ML estimates:

With ML-r²SCAN with HSE06 band edges, we obtain for interstitial H in Bi7Ta3O18 [P1] (in the growth that favours it most) (remark: further charges may be stable) a formation energy with Fermi level in mid gap of 0.3 eV. Calculations on As replacing Ge (AsGe) in orthorhombic Ru$_{2}$Ge$_{3}$ (at the defect's most favorable μ limit) with ML-r²SCAN with HSE06 band edges (remark: further charges may be stable) yield a formation energy with Fermi level in mid gap of 0.5 eV. Calculations on H in an interstitial position (H$_{i}$) in ordered Mg$_{0.2}$Cd$_{0.8}$S [No. 82] (at the defect's most favorable μ limit) with ML-r²SCAN+rVV10 with HSE06 band edges (remark: further charges may be stable) yield a formation energy with Fermi level in mid gap of 1.4 eV. Calculations on Sc on Zn's site in ZnTe [F-43m] (in the growth that favours it most) with ML-r²SCAN+rVV10 with HSE06 band edges (remark: further charges may be stable) yield a formation energy with Fermi level in mid gap of 1.3 eV. Calculations on As_S in monoclinic RbTaS5 [P21/c, monoclinic] (in the growth that favours it most) with ML-r²SCAN+rVV10 with HSE06 band edges (remark: further charges may be stable) yield a formation energy with Fermi level in mid gap of 1.0 eV. With ML-r²SCAN with HSE06 band edges, we obtain for Li replacing Mg (LiMg) in magnesium gallate [No. 91] (at the defect's most favorable μ limit) (remark: further charges may be stable) a formation energy with Fermi level in mid gap of 0.9 eV. With ML-r²SCAN with HSE06 band edges, we obtain for Ga replacing S (GaS) in zinc beryllium sulfide ZnBeS$_{2}$ [No. 33] (at the defect's most favorable μ limit) (remark: further charges may be stable) a formation energy with Fermi level in mid gap of 3.5 eV. Calculations on Si replacing Se (SiSe) in tungsten diselenide [No. 194] with an ML model of the study of a defect (r²SCAN+rVV10, against HSE06's band edges) (remark: further charges may be stable) yield a defect's formation energy in mid-gap, under the growth that favours it of 2.3 eV. With an ML model of the study of a defect (r²SCAN, against HSE06's band edges, with one trapped carrier's self-interaction removed), we obtain for K replacing Ba (KBa) in barium thulium oxide BaTm$_{2}$O$_{4}$ [No. 63] (remark: further charges may be stable) a defect's formation energy in mid-gap, under the growth that favours it of -0.3 eV. Calculations on Cl on O's site in GaOBr [Pca21] with an ML model of the study of a defect (r²SCAN+rVV10, against HSE06's band edges) (remark: further charges may be stable) yield a defect's formation energy in mid-gap, under the growth that favours it of 1.1 eV. Calculations on Nb replacing W (NbW) in ordered W$_{0.5}$Mo$_{0.5}$O$_{3}$ [No. 38] with an ML model of the study of a defect (r²SCAN, against HSE06's band edges) (remark: further charges may be stable) yield a defect's formation energy in mid-gap, under the growth that favours it of 1.5 eV. With ML-r²SCAN with HSE06 band edges, we obtain for Al replacing Ti (AlTi) in MgTi$_{2}$O$_{2}$(PO$_{4}$)$_{2}$ [No. 14] (at the defect's most favorable μ limit) (remark: further charges may be stable) a formation energy with Fermi level in mid gap of 1.0 eV. With an ML model of the study of a defect (r²SCAN, against HSE06's band edges, with one trapped carrier's self-interaction removed), we obtain for Cl replacing S (ClS) in lithium lead sulfide Li$_{2}$PbS$_{2}$ [No. 164] (remark: further charges may be stable) a defect's formation energy in mid-gap, under the growth that favours it of 0.4 eV. With ML-r²SCAN with HSE06 band edges, we obtain for Mg replacing Hf (MgHf) in calcium hafnium zirconium nitride Ca$_{3}$HfZr$_{2}$N$_{6}$ [No. 12] (at the defect's most favorable μ limit) (remark: further charges may be stable) a formation energy with Fermi level in mid gap of 1.6 eV. Calculations on Al on In's site in InAlSb2 [I-42d] (in the growth that favours it most) with ML-r²SCAN+rVV10 with HSE06 band edges (remark: further charges may be stable) yield a formation energy with Fermi level in mid gap of 0.0 eV. With ML-r²SCAN+rVV10 with HSE06 band edges, we obtain for interstitial Br in ThMg3Sc2BrN5 [P1] (in the growth that favours it most) (remark: further charges may be stable) a formation energy with Fermi level in mid gap of 5.8 eV.